ML-r²SCAN+U gives UTe2O8 (Pban) an E_f of -1.8 eV/atom.
ML-r²SCAN predicts that Sr3In3Ga2 (No. 63) has an E_f of -0.6 eV/atom.
ML-r²SCAN gives AgIn2PTe2 (No. 8) an E_f of -0.3 eV/atom.
ML-r²SCAN predicts that Ra6NiGe9Os2 (No. 38) has an E_f of -0.4 eV/atom.
ML-r²SCAN+rVV10 gives TlTmSe2 (R-3m) an E_f of -1.6 eV/atom.
ML-r²SCAN predicts that CsAgTcF6 (No. 4) has an E_f of -2.4 eV/atom.
ML-r²SCAN gives Sr5Be4Fe5Ag5Pd5 (No. 12) an E_f of -0.2 eV/atom.
ML-r²SCAN predicts that GaPd4Nb3 (Immm) has an E_f of -0.4 eV/atom.